Machine-learning estimates, not calculations

| formula | symmetry | case | method | remark | result |
|---|---|---|---|---|---|
| monoclinic hafnium oxide | - | Re_{Hf}–W_{Hf} pair | surrogate HSE06 hybrid DFT | - | binding energy (positive if they attract) (Re_Hf(+2) + W_Hf(+2) → Re_Hf–W_Hf(+4)) -0.66 eV |
| 3C-SiC | F-43m | Al on Si's site next to Cu on Si's site | ML-predicted HSE06 hybrid DFT | shallow levels aren't counted | transition level below conduction band (0/-1) 1.75 eV |